# Neural-network predictions

When a largely disordered BaZr/amorphous ZrO₂ gate stack, interfacial oxygen 7 nm⁻² is calculated with ML-DFT-r2SCAN (remark: a learned potential made the glass), the unrelaxed W_sep is 3.37 J m⁻².

We ran ML-DFT-r2SCAN on Sc2GaTe (space group Cmcm) and found that its estimated VBM–CBM gap is 0.00 eV.

When a (101)-oriented surface of SiZn₄Te₄ (space group I4̄) is calculated with ML-DFT-r2SCAN, the surface energy per unit area is 0.35 J m⁻².

When La₃TaO₇ (space group P1̄) is calculated with ML-DFT-r2SCAN, the average electron effective mass is 2.27 mₑ.

We ran ML-r²SCAN+rVV10 with HSE06 band edges on Pm-3n Mo3Ga(100) on R-3m MgCN2(11-20), fit 4 (remark: this method failed a lab check) and found that its electron Schottky barrier is 2.07 eV.

We ran ML-DFT-HSE06 on Ge₂GaP (space group Pna2₁) and found that its estimated VBM–CBM gap is 1.25 eV.

When NaBa₂ReO₆ (space group I4/m) is calculated with ML-DFT-HSE06, the electronic part of the relative permittivity (εel) is 3.98.

We ran ML-r²SCAN+rVV10 on Cs₅NaS₂Br₂ (space group Amm2) and found that its average electron effective mass is 0.41 mₑ.